ML-r²SCAN gives Y$_{3}$S$_{4}$ (201) (space group Cmmm) a vacuum work function of 3.15 eV. ML-r²SCAN gives Mo in the Ir matrix (T = 900 K) a segregation free energy at grain boundaries (ΔF$_{seg}$) of -0.14 eV. ML-r²SCAN predicts that Sc5Pb3 on In2AsP(110) has an interface energy E$_{int}$ of -1.22 J m⁻². ML-r²SCAN predicts that Hf$_{4}$CdC$_{3}$ (0001) (space group P6$_{3}$/mmc) has a surface energy of 1.54 J m⁻². ML-r²SCAN predicts that ordered Mg$_{0.5}$Zn$_{0.5}$ (110) (space group Pm$\bar{3}$m) has an O adsorption energy (r2SCAN) of -1.41 eV. ML-r²SCAN predicts that amorphous ZrO$_{2}$ with a Mo$_{3}$V metal gate, with 4.5 interfacial O atoms per nm² (remark: a learned potential made the glass; this method failed a lab check) has an effective metal work function of 4.12 eV. ML-r²SCAN predicts that WNb$_{2}$B$_{2}$ (110) (space group P4/mbm) has a surface energy of 3.64 J m⁻². ML-r²SCAN gives amorphous HfO$_{2}$ with a crystalline NbW metal gate, with 2 interfacial O atoms per nm² (remark: a learned potential made the glass) a work of separation with slabs frozen at the interface geometry of 3.14 J m⁻². ML-r²SCAN gives SnSc$_{6}$Po$_{5}$ (10$\bar{1}$) (space group C2/m) a vacuum work function of 3.46 eV. ML-r²SCAN predicts that Y$_{3}$La$_{6}$Sb$_{7}$Se$_{21}$ (space group P$\bar{1}$) (remark: without LO-TO splitting) has a maximum zone-center phonon frequency (no LO-TO splitting) of 225 cm⁻¹. ML-HSE gives the point defect $\mathrm{Cr_{Ga}}$ in ordered AgIn$_{0.5}$Ga$_{0.5}$Te$_{2}$ (space group I$\bar{4}$) (remark: further charges may be stable) a (0/1-) acceptor level above the valence band of 0.44 eV. ML-r2SCAN+rVV10 gives monolayer ZrSe2 on Ni(111) an unrelaxed interfacial cleavage energy of 1.33 J m⁻². ML-r²SCAN gives a-SnO$_{2}$-Li$_{2}$O-ZnO (molar ratio 52.4:22:25.6) (remark: a learned potential made the glass) a static dielectric constant of 13.2. ML-HSE predicts that the point defect $\mathrm{N_{Al}}$ in ordered Sc$_{0.25}$Al$_{0.75}$N (space group P$\bar{4}$3m) (remark: further charges may be stable) has a (0/1-) acceptor level above the valence band of 2.85 eV. an ML model of a dielectric-dependent hybrid with spin–orbit coupling gives the BiScO$_{3}$/Sr$_{0.5}$Pb$_{0.5}$Sn$_{0.5}$Ti$_{0.5}$O$_{3}$ heterojunction on a (001) KNbO$_{3}$ substrate (remark: this method failed a lab check) a conduction band offset (Sr$_{0.5}$Pb$_{0.5}$Sn$_{0.5}$Ti$_{0.5}$O$_{3}$ relative to BiScO$_{3}$) of 0.20 eV. ML-HSE gives a-Sb$_{53}$Ge$_{30}$S$_{17}$ (remark: a learned potential made the glass) a predicted electronic gap not counting tail states of 1.29 eV.